Machine-learning estimates for known or invented materials (not first-principles results)

Calculations on interstitial Mo diffusion in MgTiMoC3 (No. 194) (path: the easiest) with ML-r2SCAN on a learned potential's paths yield a diffusion barrier of 0.91 eV.

With ML-RPBE, we obtain for the BaCa2Al (110) surface (No. 99) a RPBE-calculated hydrogen adsorption energy ΔE_H* of -0.61 eV.

With ML-r2SCAN meta-GGA, we obtain for non-crystalline Co-Hf-B (19 at.% Hf and 17 at.% B, balance Co) (remark: a learned potential made the glass) a material density of 10.44 g/cc.

Calculations on the a-HfO2/crystalline FeW interface with ML-r2SCAN meta-GGA (remark: a learned potential made the glass; this method failed a lab check) yield a metal gate effective work function of 4.14 eV.

Calculations on the ZrV4W (110) surface (No. 216) with ML-r2SCAN meta-GGA yield a WF of 3.86 eV.

With ML-r2SCAN+rVV10, we obtain for the Ag3VSe2Te2 (110) surface (No. 35) (from the bulk band edges) an ionization potential (IP) of 4.34 eV.

With ML-r2SCAN meta-GGA, we obtain for Sr2ZrCo7 (P-4m2) a plasma frequency of 2.64 eV.

With ML-r2SCAN meta-GGA, we obtain for a MgAu/BAs (001) Schottky junction an interfacial energy per unit area (γ_int) of 0.63 J m⁻².